{"compound": "interface of In₀.₃₇₅Al₀.₂₅Ga₀.₃₇₅P with In₀.₅Ga₀.₅As₀.₂₅P₀.₇₅, strained to GaAs (110)", "method": "ML-HSE06 + SOC", "remark": "this method failed a lab check", "hole barrier from the first layer into the second [eV]": -0.3}
{"compound": "titanium oxide TiO₂", "space_group": "Pmn2₁, No. 31", "system": "(010)-oriented surface", "method": "ML-r2SCAN", "surface energy [J/m²]": 1.0}
{"compound": "amorphous Al0.5Er0.5O1.09N0.27 on Ge7Sn", "method": "ML-r2SCAN with hybrid band edges", "remark": "a learned potential made the glass; this method failed a lab check; 4f levels left out", "electron barrier [eV]": 2.8}
{"compound": "W(110) [Im-3m]/SiS₂(110) [Ibam] Schottky contact", "method": "ML-r2SCAN+rVV10 with HSE06 band edges", "remark": "this method failed a lab check", "electron barrier [eV]": 1.6}
{"compound": "Fe-In compound Fe₄In₃", "space_group": "C2/m, No. 12", "method": "ML-r2SCAN", "estimated band gap [eV]": 0.0}
{"compound": "BiVO₄(010) [Pbcn]/Cu₁₅Si₄(100) [I-43d] stack", "method": "ML-r2SCAN+rVV10", "remark": "this method failed a lab check", "work of separation [J/m²]": 1.0}
{"compound": "BN(0001) [P6₃/mmc]/CuBSe₂(110) [I-42d] stack", "method": "ML-r2SCAN+rVV10", "remark": "this method failed a lab check", "work of separation [J/m²]": 0.3}
{"compound": "Bi1 In1 O6 Se1", "space_group": "P-31c, No. 163", "method": "ML-HSE06", "estimated band gap [eV]": 2.8}
{"compound": "amorphous Sn53Se16Si16Zn15 oxide", "method": "ML-r2SCAN", "remark": "a learned potential made the glass", "static dielectric constant": 12}
{"compound": "Pt-In-Ga compound Pt₂InGa", "space_group": "P6₃/mmc, No. 194", "method": "ML-r2SCAN", "plasma frequency [eV]": 6.2}
{"compound": "CuTiO3", "space_group": "R-3", "system": "Cu and Ti on each other's sites, charge: 0", "method": "ML-r2SCAN", "energy to exchange two nearby atoms [eV]": 1.5}
{"compound": "calcium scandium carbide CaSc₂C₂", "space_group": "Cmce, No. 64", "system": "C on the Sc site (CSc), Δμ at the growth limit of lowest defect ΔHf", "method": "ML-r2SCAN with HSE06 band edges", "remark": "further charges may be stable", "formation energy with Fermi level in mid gap [eV]": 3.3}
{"compound": "zirconium tantalum aluminum nitride Zr₁₂TaAl₈N₁₂", "space_group": "P6₃/mmc, No. 194", "method": "ML-HSE06", "estimated band gap [eV]": 0.0}
{"compound": "NaBr(110) [Fm-3m] deposited on Ca₃PN(100) [Pnma]", "method": "ML-r2SCAN+rVV10 with HSE06 band edges", "valence offset (film less substrate) [eV]": -4.0}
{"compound": "Cd(0001)–1L ZrS₂ interface", "method": "ML-r2SCAN+rVV10", "unrelaxed work of separation [J/m²]": 0.6}
{"compound": "lanthanum scandium iron silicide La₆Sc₂Fe₁₅Si₁₃", "space_group": "P3m1, No. 156", "method": "ML-r2SCAN", "bulk modulus [GPa]": 95}
{"compound": "Cr(110) on LiGaO2(010) (β-NaFeO2 structure)", "method": "ML-r2SCAN+rVV10", "remark": "this method failed a lab check", "work of separation [J/m²]": 2.2}
{"compound": "(SiO₂)₀.₇₈₈(Al₂O₃)₀.₁₅₂(Ta₂O₅)₀.₀₆₁ glass", "method": "an ML model of a learned potential", "density [g/cm³]": 2.8}
{"compound": "Cu1 La2 O2 Sb2 Zn1", "space_group": "P-4m2, No. 115", "method": "ML-r2SCAN", "estimated band gap [eV]": 0.0}
{"compound": "RbH2Rh6ICl2", "space_group": "P-1", "method": "ML-r2SCAN+rVV10", "bulk modulus [GPa]": 47}
{"compound": "Hf₂Te(100) [C2/m]/Sr₃GeO(100) [Pnma] Schottky contact", "method": "ML-r2SCAN+rVV10 with HSE06 band edges", "remark": "this method failed a lab check", "electron barrier [eV]": 0.7}
{"compound": "FePt(001) [P4/mmm]/BaTe₃(100) [P-42₁m] Schottky contact", "method": "ML-r2SCAN+rVV10 with HSE06 band edges", "remark": "this method failed a lab check", "electron barrier [eV]": 1.1}
{"compound": "Zn₂SnO₄(101) [Imma] [spinel (111)] deposited on CdTe(111)B [F-43m]", "method": "ML-r2SCAN+rVV10 with HSE06 band edges", "valence offset (film less substrate) [eV]": -1.6}
{"compound": "Bi(0001)/LiTaO₃(11−20) (lithium niobate structure) interface", "method": "ML-r2SCAN+rVV10", "remark": "this method failed a lab check", "work of separation [J/m²]": 0.4}
{"compound": "iron palladium germanide FePd₃Ge₂", "space_group": "Pnma, No. 62", "system": "(012)-oriented surface", "method": "ML-r2SCAN", "work function [eV]": 4.6}
{"compound": "interface of AlAsSb (75% Sb) with Al₀.₀₆₂₅Ga₀.₉₃₇₅As₀.₄₃₇₅Sb₀.₅₆₂₅, strained to InAs (001)", "method": "ML-HSE06 + SOC", "remark": "this method failed a lab check", "hole barrier from the first layer into the second [eV]": -0.4}
{"compound": "TiAl₃(112) [I4/mmm]/CaSe(100) [Fm-3m] Schottky contact", "method": "ML-r2SCAN+rVV10 with HSE06 band edges", "remark": "this method failed a lab check", "electron barrier [eV]": 0.8}
{"compound": "CaSnTeO6", "space_group": "P312", "method": "ML-HSE06", "electronic permittivity": 3.2}
{"compound": "interface between VNi₂ and Si(111), with segregated C", "method": "ML-r2SCAN with HSE06 band edges", "remark": "this method failed a lab check", "electron barrier [eV]": 0.6}
{"compound": "Ge2 N4 Ti1", "space_group": "P-3m1, No. 164", "system": "neutral N vacancy (VN), N-rich", "method": "ML-r2SCAN", "formation energy [eV]": 1.6}
{"compound": "monolayer WSi2N4 on Ag(110)", "method": "ML-r2SCAN+rVV10", "unrelaxed work of separation [J/m²]": 0.4}
{"compound": "barium strontium calcium oxide Ba₃Sr₂CaO₆", "space_group": "P-1, No. 2", "method": "ML-r2SCAN, quasi-harmonic to first order", "mean linear thermal expansion at 300 K by r2SCAN [10⁻⁶/K]": 14}